Estimated by a model fitted to DFT

Sn on Si's site next to interstitial Cr in 3C-SiC (F-43m) was studied in ML-estimated hybrid DFT (HSE06), where its complex binding energy (energy cost of separating the pair) for Sn_Si (q = 0) + Cr_i (q = +2) → (Sn_Si–Cr_i) (q = +2) equals 0.08 eV.
The Cl–C complex (Cl_i–C_Zr) in monoclinic zirconium(IV) oxide (#14) was studied in ML-estimated hybrid DFT (HSE06) (remark: shallow levels aren't counted), where its charge-state transition level (-/3-) under the CBM equals 0.84 eV.
Within ML-hybrid DFT (HSE06), the O–Li complex (O_i–Li_i) in monoclinic hafnium(IV) oxide (remark: shallow levels aren't counted) is found to have a charge-state transition level (2+/+) referenced to the VBM of 0.6 eV.